- Y13C62(-114) (space group P-1): ML-DFT-r2SCAN surface energy 0.90 J/m2
- Sr4Ge5Pb6S20(10-10) (space group R-3): ML-r2SCAN+rVV10 ionization energy 5.49 eV
- NaTaO3/YLuO3 on PbSn0.75Ti0.25O3(001): an ML model of a dielectric-dependent hybrid + spin-orbit coupling (remark: this method failed a lab check) hole barrier from the first layer into the second -0.39 eV
- amorphous Ge-W-Se-Te (11 at.% W, 11 at.% Se and 7 at.% Te, balance Ge): ML-r2SCAN+rVV10 (remark: a learned potential made the glass) Young's modulus 66 GPa
- Hf3GaFe10N6 (space group I-4m2): ML-r2SCAN+rVV10 shear modulus 97 GPa
- rubidium selenide (Rb2Se) (space group Fm-3m), (110) surface plane: ML-DFT-r2SCAN ionization energy 3.44 eV
- Mg6SbMo2Pd3 (space group Pm-3m): ML-DFT-r2SCAN phonon-limited resistivity at 300 K 25.7 μΩ cm
- SnOTe (space group P21/c): ML-r2SCAN+rVV10 shear modulus 12.3 GPa
- cadmium orthosilicate (Cd2SiO4) (space group Imma), Si vacancy (Va_Si) diffusion, ion charge: 2, path: the easiest: ML-HSE06 on a learned potential's paths migration barrier 2.17 eV
- Sr2YAg5O6 (space group P-1), neutral vacant O site, oxygen chemical potential at its upper limit: ML-r2SCAN+rVV10 defect formation energy 2.64 eV
- GaS(0001)/rhombohedral Al2O3(0001) junction, lattice match 2: ML-r2SCAN+rVV10 with HSE06 band edges valence offset (film less substrate) 0.95 eV
- platinum (Pt) (space group Fm-3m), Ga as a dilute alloying solute: ML-DFT-r2SCAN heat of solution from its element -1.84 eV
- Pd6Sn5 (space group Pmna): ML-DFT-r2SCAN shear modulus 38.7 GPa
- AgSbTeS (space group Cc): ML-r2SCAN+rVV10 hole mass 0.55 m_e
- Sc3RuNi2 (space group P-3m1): ML-DFT-r2SCAN shear modulus 57 GPa
- Mg2HgSe3 (space group Cc), Li on Mg's site: ML-r2SCAN+rVV10 with HSE06 band edges (remark: further charges may be stable) transition level above valence band (0/-1) 0.49 eV
- NbTiZn6 (space group P-6m2): ML-DFT-r2SCAN energy of formation -0.15 eV/atom
- NbC(100)/monolayer ZrNCl: ML-r2SCAN+rVV10 with HSE06 band edges (remark: this method failed a lab check) electron barrier 0.06 eV
- amorphous bismuth titanium oxide (Ti/(Bi+Ti) = 0.34): ML-r2SCAN+rVV10 (remark: a learned potential made the glass) density 7.42 g/cm³
- Si with a B2Ba2O5 overlayer: ML-r2SCAN with hybrid band edges (remark: a learned potential made the glass; this method failed a lab check) electron barrier 1.69 eV
- In4Bi12Te3S21 (space group P212121): ML-DFT-r2SCAN (remark: without LO-TO splitting) top optical phonon 319 cm-1
- Mg8Mn11V7Sn(100) (space group Pnma): ML-DFT-r2SCAN adsorption energy of O by r2SCAN -2.38 eV
- Gd2CCl2 (space group P-3m1): ML-DFT-HSE06 estimated band gap 1.34 eV
- K2PdTe2 (space group Immm): ML-r2SCAN and r2SCAN+rVV10 static permittivity 10.0
- Ac2SnO (space group P3121): ML-DFT-HSE06 electronic permittivity 14.2
- MgIn14TcO24 (space group P1): ML-DFT-r2SCAN electronic permittivity 4.55
- Mg8Cd7SnTe4O12 (space group P1): ML-DD-RSH-CAM with spin-orbit coupling estimated band gap 1.44 eV
- CaGa2SnO6 (space group P-1): ML-DFT-r2SCAN electronic permittivity 3.46
- Gd4GaCo12Ni3Pt4(131) (space group C2): ML-BEEF-vdW, on RPBE's structures adsorption energy of S by BEEF-vdW -2.45 eV
- Ba2Pd3PtTl2Zn2(112) (space group P-4m2): ML-RPBE adsorption energy of OH by RPBE -0.49 eV
- I4/mcm Co2B(110) on P63/mmc MoTe2(0001): ML-r2SCAN+rVV10 (remark: this method failed a lab check) work of separation 1.48 J/m²
- film of LaC2 on AlAs(001): ML-DFT-r2SCAN interface energy -0.20 J/m²